Estimates, from a fitted model

# ML-estimated Debye temperature [K]; ML-estimated modulus of compression [GPa]; ML-estimated formation enthalpy [eV/at.]; ML-estimated mean atomic volume [Å³]; ML-estimated Vickers hardness [GPa]
LaIrGe: 207, 119, -0.9, 22.0, 4.5
Cd2GaCuS4: 268, 71, -0.74, 21.7, 2.5
LiErC: 381, 85, -0.41, 14.72, 5.8
ZnZrCo2Sb2: 324, 115, -0.48, 18.10, 6.2
Mn2.55V0.45As2: 296, 71, -0.40, 16.29, 4.4
Yb3Al4BrO10: 473, 144, -3.5, 12.47, 11
CoGe3: 388, 118, -0.11, 15.67, 5.7
Sr3Ta2ZnO9: 364, 150, -3.1, 12.89, 9
CaTi3O7: 592, 148, -3.3, 11.61, 8
Yb2Al: 183, 36.6, -0.31, 28.8, 1.5
LaFePO0.9F0.1 (P4/nmm, #129): 358, 98, -2.1, 16.80, 5.5
N2AlC: 707, 121, -0.66, 10.27, 11
Na7Li5O6 (Pbcn, #60): 595, 60, -1.7, 11.59, 2.6
SrCd2Si2: 284, 56, -0.27, 22.6, 3.6
GaInSe3: 203, 36.4, -0.73, 26.5, 2.8
Nb2P0.52As0.48C: 546, 224, -0.8, 13.73, 6.5
Nb2AsO2: 393, 173, -1.9, 13.94, 8
Pd0.06Pt0.94: 240, 285, 0.02, 15.03, 0.73
ErNiAs: 318, 109, -1.1, 17.66, 5.3
LaCo2Ge: 281, 95, -0.47, 17.76, 6.4
P4/nmm ZrAsSe: 341, 103, -1.2, 20.0, 4.2
MnIr4O8: 363, 231, -1.0, 11.23, 11
Ca2V4O: 357, 95, -0.66, 16.87, 4.8
CdGe2: 235, 60, 0.08, 21.8, 2.8
EuFe2Si2C: 428, 121, -0.44, 14.49, 8.0
LuSiPt0.5Au0.5: 274, 133, -1.0, 18.26, 6.8
Be3Al2Ge6O18: 602, 154, -2.5, 12.03, 11
MgFe2Se4: 228, 42.6, -0.65, 21.6, 1.7
YRh4B3.95Si0.05: 505, 237, -0.62, 11.58, 16
CoAlS2: 405, 78, -0.9, 16.15, 3.6
Ce14.7Ta0.3Co61.7Cu23.3: 329, 137, -0.14, 13.67, 5.9
Pr0.98Te1.2S0.01Sb0.81: 218, 61, -1.4, 30.0, 2.3